Estimates for ideal, clean interfaces

Calculations on the Pm-3m TaIr3(111)/P6_3/mmc silver cobalt oxide (0001) interface with ML-predicted r²SCAN+rVV10 (remark: this method failed a lab check: work of separation) yield a W_sep of 2.9 J/m^2. With ML-predicted r²SCAN+rVV10, we obtain for the Im-3m niobium(100)/P6_3/mmc nickel arsenide (10-11) interface a W_sep of 4 J/m^2. With ML-predicted r²SCAN+rVV10, we obtain for the P-6m2 tungsten mononitride (10-10)/Fm-3m scandium monosulfide (100) interface a W_sep of 2.1 J/m^2. With ML-predicted r²SCAN+rVV10, we obtain for the Fd-3m LaRh2(111)/Pm-3m ScPd3(111) interface a W_sep of 3 J/m^2.